Predictions of a model fitted to DFT (not simulated directly):

CMn2Os7 (P-6m2) was studied in ML-DFT-r2SCAN, where its shear modulus equals 211 GPa. Sc3Pt2Au3 (P-62m) was studied in ML-DFT-r2SCAN, where its phonon-limited resistivity at 300 K equals 25.4 μΩ cm. ThCu2P2 (0001) on a BiOCl (001) substrate was studied in ML-r²SCAN+rVV10 (remark: this method failed a lab check), where its work of separation equals 0.39 J/m². Within ML-DFT-r2SCAN, amorphous Al55Zr20Mg19Si6 oxide (remark: a learned potential made the glass) is found to have a static dielectric constant of 11.3. Within ML-DFT-r2SCAN, amorphous W76Fe24 (remark: a learned potential made the glass) is found to have a density of 16.48 g/cm³. Within ML-r²SCAN+rVV10 with HSE06 band edges, the Zr (0001)/Ca4P2O (001) interface (remark: this method failed a lab check) is found to have an electron barrier of 0.01 eV. SrCaMn2Cd2Sb4 (C2/c) was studied in ML-DFT-HSE06, where its estimated band gap equals 0.89 eV. BeSe4Zn3 (I-42m) was studied in ML-HSE06 with spin-orbit coupling where it matters, averaged at 300 K, over all directions, where its mean hole mass in HSE06 equals 0.64 mₑ. A (221) slab of B4NdSc (Cmmm) was studied in ML-DFT-r2SCAN, where its work function equals 3.16 eV. Within ML-r²SCAN+rVV10, Mg2BaAu3 (P6/mmm) is found to have an estimated band gap of 0.00 eV. Within ML-r²SCAN+rVV10, Y2ScBeBrO5 (P42) (at 300 K) is found to have an isotopically pure lattice thermal conductivity of 3.9 W/(m K). Ca3MgP2O9 (P21/c) was studied in ML-DFT-r2SCAN, where its estimated band gap equals 5.93 eV.